crystal; symmetry; functional; hole effective mass mp* [m_0]
K3Li(SeO4)2; P1; ML-DFT (r2SCAN); 13.9
BaFe6K2O11; P4bm; ML-r²SCAN+U; 3.13
O4PbTi; P2_1/c; ML-r²SCAN+rVV10; 2.08
CsK2RbLi8Sb4; P312; ML-r²SCAN+rVV10; 0.62